Estimated by a model fitted to DFT

* 4H-SiC (P63mc), first-neighbour pair formed by the Si-on-C substitution and Mo occupying one C site: ML-estimated HSE06 binding energy, neutral complex from neutral partners 0.16 eV
* m-HfO2, Mo on Hf's site next to Si on Hf's site: ML-estimated HSE06 binding energy (positive if they attract) (Mo_Hf(0) + Si_Hf(0) → Mo_Hf–Si_Hf(0)) 0.1 eV
* c-Si, Sn in place of one Si atom next to a Mn interstitial: estimated HSE06 binding energy (positive if they attract) (Sn_Si(0) + Mn_i(+1) → Sn_Si–Mn_i(+1)) 0.17 eV
* alpha-quartz SiO2, first-neighbour pair formed by a vacancy left by a missing Si atom and substitutional Sc on the Si site: surrogate HSE06 neutral binding energy 2.88 eV